Neural-network predictions for possibly hypothetical materials:

Calculations on BiFe3B4O12 (space group R32) (at 300 K) with ML-r²SCAN yield a lattice thermal conductivity without isotope scattering of 4.4 W m-1 K-1.
With ML-r²SCAN, we obtain for HgPN2 (space group Pna2_1) an isotopically pure average lattice thermal conductivity at 300 K (r2SCAN, BTE) of 3.9 W m-1 K-1.
Calculations on Sr4TeS3 (space group R3m) with ML-r2SCAN+rVV10 yield an isotopically pure average lattice thermal conductivity at 300 K (r2SCAN, BTE) of 2.73 W m-1 K-1.
Calculations on sodium metaborate (space group I-42d) (temperature: 300) with ML-r²SCAN yield an isotopically pure average lattice thermal conductivity at 300 K (r2SCAN, BTE) of 11.7 W m-1 K-1.
Calculations on Te7O6F30 (space group R-3) with ML-r²SCAN yield an isotopically pure average lattice thermal conductivity at 300 K (r2SCAN, BTE) of 0.78 W m-1 K-1.
With ML-r²SCAN, we obtain for CsLaO2 (space group R-3m) (at 300 K) a lattice thermal conductivity without isotope scattering of 3.6 W m-1 K-1.
Calculations on BaNaBP2 (space group Fmmm) (at 300 K) with ML-r²SCAN yield a lattice thermal conductivity without isotope scattering of 1.23 W m-1 K-1.
With ML-r2SCAN+rVV10, we obtain for GaHg2Te3I (space group Pmn2_1) (temperature: 300) an isotopically pure average lattice thermal conductivity at 300 K (r2SCAN, BTE) of 0.46 W m-1 K-1.